A fitted model's guesses for materials that may not exist (not first-principles results):

Q: What does ML-r2SCAN+rVV10 give for Mg2LaAlS5 (Cmc2_1) (T = 300 K)?
A: The isotopically pure κph is 2.1 W/(m·K).

Task: estimate the ML-DFT (r2SCAN) result for crystalline Cr3HfN4 on top of a-ZrO2 (remark: a learned potential made the glass; this method failed a lab check).
Answer: metal gate effective work function 3.7 eV

Task: estimate the ML model of a dielectric-dependent hybrid + spin-orbit coupling result for β-AlIn0.25Ga0.75O3/β-Ga2O3 on β-Al0.75Ga1.25O3(001) (remark: this method failed a lab check).
Answer: conduction band discontinuity ΔEc (positive if higher in β-Ga2O3) -0.5 eV

Q: What does ML-r2SCAN with HSE06's shift give for melt-quenched amorphous silicon strontium magnesium oxide (Sr/(Si+Sr+Mg) = 0.21, Mg/(Si+Sr+Mg) = 0.11) (remark: a learned potential made the glass; this method failed a lab check)?
A: The estimated Tauc gap is 6.4 eV.

Task: estimate the ML-DFT (r2SCAN) result for MgNi7Ta8C16 (Imm2).
Answer: B0 271 GPa

Q: What does ML-r2SCAN with HSE06's shift give for melt-quenched amorphous HfAlON (30.1 at.% Hf, 5.3 at.% Al, 57.5 at.% O and 7.1 at.% N) (remark: a learned potential made the glass; this method failed a lab check)?
A: The estimated Tauc gap is 4.4 eV.

Task: estimate the ML-HSE06 + spin-orbit coupling result for Ga0.8125In0.1875P/AlSb0.5As0.5, pseudomorphic on GaAs(001) (remark: this method failed a lab check).
Answer: valence band discontinuity ΔEv (positive if higher in In0.1875Ga0.8125P) -0.6 eV

Task: estimate the ML-r2SCAN+rVV10 result for amorphous Hf50Ni27Ba12Si11 oxide (remark: a learned potential made the glass).
Answer: Young's modulus E 104 GPa

Task: estimate the ML-r2SCAN+rVV10 result for Fm-3m ScAs(100) on P4/nmm LaCuOSe(102) (remark: this method failed a lab check).
Answer: work per unit area to separate the interface into two free surfaces 1.0 J/m^2

Task: estimate the ML-r2SCAN+rVV10 result for the (102) surface of Ag2ZnGeS4 (I-4) (from the bulk band edges).
Answer: E_vac − E_VBM 6.2 eV

Q: What does ML-r2SCAN+rVV10 with HSE06 band edges give for the ZrSe2(0001)/YOF(0001) interface?
A: The valence band discontinuity ΔEv (positive if higher in ZrSe2) is 1.3 eV.

Q: What does ML-DFT (r2SCAN) give for the (110) face of Ti12Fe2Ni4Ge5 (I4/m)?
A: The γ_surf is 1.8 J/m^2.

Task: estimate the ML-r2SCAN+rVV10 result for orthorhombic perovskite-type LaScO3(100) covered by Mo(110) (remark: this method failed a lab check).
Answer: reversible work per unit area to separate the interface into two free surfaces 2.0 J/m^2

Q: What does ML-r2SCAN+D3 give for melt-quenched amorphous Se-Ge-Ga (20 at.% Ge and 3 at.% Ga, balance Se) (remark: a learned potential made the glass)?
A: The formation energy per atom is -0.1 eV per atom.

Task: estimate the ML-r2SCAN with hybrid band edges result for GaN with an a-Cu0.8Si0.2O1.2 overlayer (remark: a learned potential made the glass; this method failed a lab check).
Answer: conduction band offset (Cu0.8Si0.2O1.2 relative to GaN) 0.9 eV

Task: estimate the ML-DFT (r2SCAN) result for NiPdCuAl (I-4m2).
Answer: free-carrier plasma frequency 6.5 eV

Q: What does ML-DFT (r2SCAN) give for a-Ni-B-Si (23 at.% B and 6 at.% Si, balance Ni) (remark: a learned potential made the glass)?
A: The ρ is 8.0 g cm⁻³.

Task: estimate the ML model of a dielectric-dependent hybrid + spin-orbit coupling result for β-Al0.75Ga1.25O3/β-Al0.5In0.5GaO3 on β-Al1.25Ga0.75O3(010) (remark: this method failed a lab check).
Answer: valence band discontinuity ΔEv (positive if higher in β-Al0.75Ga1.25O3) -0.3 eV

Task: estimate the ML-DFT (r2SCAN) result for melt-quenched amorphous SiHfAlON (25.7 at.% Si, 8.6 at.% Hf, 3 at.% Al, 42.7 at.% O and 20.1 at.% N) (remark: a learned potential made the glass).
Answer: low-frequency dielectric constant 8

Task: estimate the ML-RPBE result for the (100) surface of GdW2O6N (Pa-3).
Answer: OH adsorption energy using the revised PBE functional of Hammer, Hansen and Nørskov 1.3 eV

Q: What does ML-r2SCAN+rVV10 give for amorphous Co60Al40 oxide (remark: a learned potential made the glass)?
A: The Young's modulus E is 131 GPa.

Q: What does ML-r2SCAN+rVV10 on a learned potential's paths give for gallium hopping between interstitial positions in GaP (F-43m) (ion charge: 3, path: the easiest)?
A: The migration barrier is 0.9 eV.

Q: What does an ML model of a learned potential give for melt-quenched amorphous Se-Ge-As-Te-Si (31 at.% Ge, 16 at.% As, 9 at.% Te and 8 at.% Si, balance Se)?
A: The ρ is 4.5 g cm⁻³.

Q: What does ML-r2SCAN+rVV10 give for the (100) face of LaRhSe3 (Pnma)?
A: The E_vac − E_VBM is 5.1 eV.

Task: estimate the ML-DFT (r2SCAN) result for SrAlGe (P2_1/c).
Answer: free-carrier plasma frequency 2.1 eV

Task: estimate the ML-r2SCAN+rVV10 result for monolayer WSSe (Se side down) on Pd(111).
Answer: work per unit area to rigidly separate the interface 1.2 J/m^2

Q: What does ML-DFT (r2SCAN) give for paired Se-on-K and K-on-Se antisites in K3AsO3Se (P2_1/m) (charge: 0)?
A: The energy required to interchange two atoms on nearby lattice sites is 3.6 eV.

Q: What does an ML model of a dielectric-dependent hybrid + spin-orbit coupling give for LaScO3/Bi0.5La0.5LuO3, pseudomorphic on PbSnO3(001) (remark: this method failed a lab check)?
A: The conduction band discontinuity ΔEc (positive if higher in La0.5Bi0.5LuO3) is -1.3 eV.

Q: What does ML-r2SCAN with HSE06 band edges give for La2Ni3 on AlAs(110) (remark: this method failed a lab check)?
A: The n-type Schottky barrier height is 0.7 eV.

Task: estimate the ML-DD-r2SCANH with spin-orbit coupling result for RbSbS2 (Cc).
Answer: estimated energy gap 3.2 eV

Task: estimate the ML-DFT (r2SCAN) result for the (20-23) face of Zr2PN (P6_3/mmc).
Answer: γ_surf 1.9 J/m^2

Q: What does ML-DFT (PBEsol) give for the (110) face of NaLa3AgSbRh10 (Pmc2_1)?
A: The γ_surf is 1.5 J/m^2.